Predictions of a model fitted to DFT

Calculations on an Y$_{3}$Si$_{5}$/3C-SiC(110) stack with ML-r2SCAN yield an interfacial energy of 1.98 J m⁻².
Calculations on a LaRu$_{2}$/3C-SiC(100) stack with ML-r2SCAN yield an interfacial energy of 0.91 J m⁻².
Calculations on Zr5Te4 on Si(001) with ML-r2SCAN yield an interfacial energy of 0.73 J m⁻².
Calculations on LaOs2 on Si(001), with segregated Ga with ML-r2SCAN yield an interfacial energy of -0.66 J m⁻².
With ML-r2SCAN, we obtain for a MgRh/AlSb(001) stack an interfacial energy of -0.21 J m⁻².
Calculations on an YCu$_{5}$/ZnTe(001) stack with ML-r2SCAN yield an interfacial energy of 0.09 J m⁻².
Calculations on YPt3 on AlN(0001) with ML-r2SCAN yield an interfacial energy of 1.60 J m⁻².
With ML-r2SCAN, we obtain for a Ta$_{2}$Si/Cd$_{2}$SeTe(001) stack an interfacial energy of 1.12 J m⁻².
With ML-r2SCAN, we obtain for TiTe on InGaAs2(110) an interfacial energy of 0.07 J m⁻².
With ML-r2SCAN, we obtain for an YZn$_{12}$/InP(100) stack an interfacial energy of 0.50 J m⁻².
With ML-r2SCAN, we obtain for a V$_{2}$AlC/CdSe(000$\bar{1}$) stack an interfacial energy of 0.01 J m⁻².
With ML-r2SCAN, we obtain for a NiAs$_{2}$/CdS(000$\bar{1}$) stack an interfacial energy of 0.99 J m⁻².
Calculations on a V$_{3}$Rh/Si(100) stack, with segregated Mg with ML-r2SCAN yield an interfacial energy of 0.52 J m⁻².
With ML-r2SCAN, we obtain for a Ta$_{3}$B$_{4}$/4H-SiC(0001) stack an interfacial energy of 2.19 J m⁻².
With ML-r2SCAN, we obtain for a GdB$_{2}$/AlGaAs$_{2}$(110) stack an interfacial energy of 0.25 J m⁻².
With ML-r2SCAN, we obtain for Zr3Ir on In2AsP(110) an interfacial energy of -0.72 J m⁻².